C2H8Cl2MnK4O2 in Iba2 was studied in ML-r²SCAN+rVV10 shifted to the HSE06 gap, where its real part of the refractive index for E ∥ c at 589 nm equals 1.59.
Be on the B site in B2Ba2CaO6 in C2/m was studied in ML-r²SCAN with HSE06 band edges (remark: further charges may be stable), where its E_CBM - E(0/-) equals 4.69 eV.
Ge2TeS6 in P1 was studied in ML-r²SCAN and r²SCAN+rVV10, where its electronic polarisability equals 35.0 Å³ per formula unit.
Within ML-r²SCAN, I6O24Pr2Se3 in P2_1/c is found to have an atomic volume of 16.2 Å³/atom.
Within ML-HSEsol, of the electrons alone, at long wavelengths, K2Te (potassium telluride) in Cc is found to have a refractive index of 1.84.
HgMnS8Sn4 in P-1 was studied in ML-r²SCAN shifted to the HSE06 gap, where its n∞ equals 3.03.
Ba9Ca2LaPd24 in I-42m was studied in ML-r²SCAN, where its solar absorptivity of the opaque material equals 50.4 %.
The (001) surface of SnF4 (tin tetrafluoride) in I4/mmm (from the bulk band edges) was studied in ML-r²SCAN+rVV10, where its electron affinity χ equals 6.91 eV.
Hg3I8Rb2 in Cm was studied in ML-r²SCAN shifted to the HSE06 gap, where its direct-transition absorption onset at α = 10 × 10⁴ cm⁻¹ equals 3.29 eV.
GeMg3O in Pnma was studied in ML-r²SCAN, where its maximum phonon frequency equals 523 1/cm.
Within ML-r²SCAN+rVV10 shifted to the HSE06 gap, H5IO6 in P21/c is found to have an Abbe value of 45.0.
AsBa2GaTe2 in Pnma was studied in ML-HSE, where its predicted smallest direct gap equals 1.25 eV.
Within ML-r²SCAN, Ba2O in Pnna is found to have a product of resistivity and electron mean free path along the most favourable axis of 57.1 ×10⁻¹⁶ Ω m².
Ir20Mg6Pd9Zn5 in Pmm2 was studied in ML-r²SCAN (remark: probably metallic, and in good metals electrons carry most of the heat), where its glass limit of κ_lat equals 0.92 W/m-K.
Within ML-r²SCAN with spin–orbit coupling, ClH2LuS2 in P2_1/m is found to have a spin-splitting parameter α of the valence band of 0.0000 eV Å.
amorphous Ta24.7Mg3.7Al2.5O69.1 was studied in ML-r²SCAN+rVV10 (remark: a learned potential made the glass), where its average nearest-neighbor bond length equals 1.958 Å.